A fitted model's guesses for known or invented materials:

Y2IrSi3 (Fmmm) by ML-DFT-r2SCAN → cohesive energy E_c including the spin-orbit interaction 5.77 eV per atom
orthorhombic RhW₃ (Immm) by ML-DFT-r2SCAN → cohesive energy E_c including the spin-orbit interaction 7.07 eV per atom
monoclinic AuGa₃Nd₂O₁₀Sr (P2₁/m) by ML-DFT-r2SCAN → cohesive energy E_c including the spin-orbit interaction 5.39 eV per atom
triclinic Ga₂Sb₂Zn₅ (P1̄) by ML-DFT-r2SCAN → cohesive energy E_c including the spin-orbit interaction 1.96 eV per atom